Predictions of a model fitted to DFT for possibly hypothetical materials (not first-principles results)

amorphous Ge26As27Sb6Te41 by ML-r2SCAN+rVV10 (remark: a learned potential made the glass) => E 26 GPa
amorphous Ge44As38S15Te3 by ML-r2SCAN+rVV10 (remark: a learned potential made the glass) => E 46 GPa
melt-quenched amorphous NbNO (atomic ratio Nb:N:O = 59:6:35, density 1.725 g/cm³) by ML-r2SCAN+rVV10 (remark: a learned potential made the glass) => E 131 GPa
melt-quenched amorphous Ti–Hf–Zr–O (19.3 at.% Ti, 7 at.% Hf, 7 at.% Zr and 66.7 at.% O) by ML-r2SCAN+rVV10 (remark: a learned potential made the glass) => E 133 GPa